Rough figures, taken from calculations and perturbed at random.

Method: approximate r²SCAN with HSE06 band edges; property: barrier height ΦBn; structure: NiSi on top of Si(100), with S segregation (remark: this method failed its lab check); value: about 0.4 eV.
If you need the barrier height ΦBn for Ca₂N on top of 4H-SiC(0001̄) (remark: this method failed its lab check), approximate r²SCAN with HSE06 band edges gives about 2.89 eV.
With exchange and correlation described by approximate r²SCAN+rVV10 with HSE06 band edges, the barrier height ΦBn for the Ga(010)/ML PdSe₂ contact (remark: the sheet didn't stay whole; this method failed a lab check: a barrier's change between two contacts, against spectra) is 0.69 eV.
This section concerns PdSn on Ge(001) (remark: this method failed its lab check), whose barrier height ΦBn in approximate r²SCAN with HSE06 band edges is about 0.9 eV.
What does approximate r²SCAN with HSE06 band edges give for the barrier height ΦBn of Cr₃Ga on top of SiGe(100) (remark: this method failed its lab check)? 0.58 eV.
The barrier height ΦBn obtained with approximate r²SCAN+rVV10 with HSE06 band edges for Pnma Ir2Si(010) on R-3c Al2O3(11-23) (remark: this method failed a lab check: a barrier's change between two metals on one substrate) is 4.5 eV.
In approximate r²SCAN with HSE06 band edges, the barrier height ΦBn associated with Ti₃Au on top of H-terminated diamond(100) (remark: this method failed its lab check) is 3.9 eV.
For the barrier height ΦBn of monoclinic HfO₂(101̄) with a NiGe(011) overlayer (remark: this method failed a lab check: a barrier's change between two metals on one substrate), approximate r²SCAN+rVV10 with HSE06 band edges yields about 2.3 eV.
For TiOs on α-Ga2O3(0001) (remark: this method failed its lab check), the barrier height ΦBn at the approximate r²SCAN with HSE06 band edges level of theory is about -0.19 eV.
We consider monolayer WSe2 on Ti(10-11) (remark: this method failed a lab check: a barrier's change between two contacts, against spectra), for which the approximate r²SCAN+rVV10 with HSE06 band edges barrier height ΦBn is 0.67 eV.
Density functional theory with approximate r²SCAN+rVV10 with HSE06 band edges puts the barrier height ΦBn for Nb₂O₅(100) with an Ir(111) overlayer (remark: this method failed a lab check: a barrier's change between two metals on one substrate) at 1.32 eV.
